Machine-learning estimates, not calculations

surrogate r2SCAN+rVV10 run on Fdd2 PdF4(010) on Pbcn AlTaO4(010) finished: work of separation per unit area = 1.13 J/m²
surrogate r2SCAN+rVV10 run on rhombohedral RbLuS2(0001) covered by rhombohedral KDyS2(0001) finished: work of separation per unit area = 1.26 J/m²
surrogate r2SCAN+rVV10 run on cubic SrMg(100) covered by hexagonal LiPd(10-10) finished: work of separation per unit area = 2.76 J/m²
surrogate r2SCAN+rVV10 run on cubic SiC2N4(110) covered by chalcopyrite AgGaTe2(101) finished: work of separation per unit area = 0.42 J/m²
surrogate r2SCAN+rVV10 run on C40 TaGe2(10-11) covered by hexagonal PtSn(10-10) finished: work of separation per unit area = 1.89 J/m²
surrogate r2SCAN+rVV10 run on cubic ScAuSn(110) covered by cubic Rb3AuO(110) finished: work of separation per unit area = 1.41 J/m²
surrogate r2SCAN+rVV10 run on rhombohedral Pt3Te4(0001) covered by tetragonal Ba2Nb5O9(001) finished: work of separation per unit area = 1.09 J/m²
surrogate r2SCAN+rVV10 run on tetragonal NbAs(001) covered by tetragonal Ti4O5(101) finished: work of separation per unit area = 3.64 J/m²
surrogate r2SCAN+rVV10 run on hexagonal V2AlC(0001) covered by hexagonal Hf2S(0001) finished: work of separation per unit area = 4.4 J/m²
surrogate r2SCAN+rVV10 run on fcc Pb(111) covered by cubic Ti2C(110) finished: work of separation per unit area = 2.72 J/m²
surrogate r2SCAN+rVV10 run on Fm-3m LuS(100) on R-3m YOF(0001) (remark: this method failed a lab check: work of separation) finished: work of separation per unit area = 0.86 J/m²
surrogate r2SCAN+rVV10 run on Pm-3m Ti3AlC(111) on P-3m1 La2O3(0001) (remark: this method failed a lab check: work of separation) finished: work of separation per unit area = 1.77 J/m²
surrogate r2SCAN+rVV10 run on orthorhombic Ba2ZnAs2(010) covered by cubic V3Ge(100) (remark: this method failed a lab check: work of separation) finished: work of separation per unit area = 1.67 J/m²
surrogate r2SCAN+rVV10 run on Fm-3m Au(110) on R-3m RbLaSe2(10-14) (remark: this method failed a lab check: work of separation) finished: work of separation per unit area = 0.93 J/m²
surrogate r2SCAN+rVV10 run on D03 LaMg3(110) covered by orthorhombic YSi(001) finished: work of separation per unit area = 1.66 J/m²
surrogate r2SCAN+rVV10 run on tetragonal AgAlSe2(110) covered by α-Al(100) (remark: this method failed a lab check: work of separation) finished: work of separation per unit area = 0.75 J/m²